Estimates, from a fitted model

For each compound: ML-estimated phonon thermal conductivity [W/mK]; ML-estimated volume per atom [Å^3]
SnSc₃V₀.₁₅Sb₀.₈₅O₇ = 3.61, 12.78
FeSe₂S = 5.8, 19.59
SnSi₂As₃ = 5.2, 23.1
LaAl6 = 5.2, 20.4
BeNiP = 8.4, 10.95
PdAlRu₂ = 9.6, 13.84
Sn2Sb2Te5 = 0.52, 32.0
GeSbSe₃ = 1.07, 26.7
ZnAg₂GeTe₄ = 0.85, 29.6
Ag₀.₉₂InZn₀.₀₈Se₂ = 0.420, 26.9
NiCuS2 = 6.1, 16.15
GeBi₃HoTe₇ = 0.52, 31.6
KV₂O₃ = 13.0, 11.90
GdAsSe = 3.54, 22.7
Cd₀.₄₂Mg₀.₅₈Se = 4.82, 26.8
AlZrRh₂ = 7.7, 15.45
Ge₃Te₁₂Cu₃Bi₂ = 0.78, 29.5
Ce₀.₉₁Ru₀.₂Fe₃.₈Sb₁₁.₉₇ = 1.47, 22.3
LuPtSn = 4.05, 20.6
Al₅Rh₃ = 8.3, 14.29
SiSbSe₃ = 1.36, 26.5
Zn₃GaAs₃ = 3.60, 20.7
CrFGa = 6.1, 13.52
RuGe0.1Sb2Te0.9 = 1.33, 23.9
CoSi₀.₉₅Ge₀.₀₅ = 7.8, 11.14
CoMoAl₂ = 13.6, 13.54
La₀.₀₅Nd₀.₉₅Co₁.₇₁As₂ = 4.59, 17.06